- rhombohedral Mg₃I₄Br₂ (space group R3̄m): ML-r2SCAN+rVV10 shifted to the HSE06 gap ordinary refractive index at 589 nm 2.05
- cubic ordered Cd₀.₂₅Zn₀.₇₅Te (space group P4̄3m): ML-r2SCAN+rVV10 largest phonon frequency in the Brillouin zone 197 cm^-1